{"compound": "Al", "space_group": "Fm-3m", "system": "dilute Ti solute", "method": "ML-r2SCAN", "impurity solution energy relative to its pure element [eV]": -1.15}
{"compound": "Mo", "space_group": "Im-3m", "system": "dilute Mn solute", "method": "ML-r2SCAN", "impurity solution energy relative to its pure element [eV]": 0.24}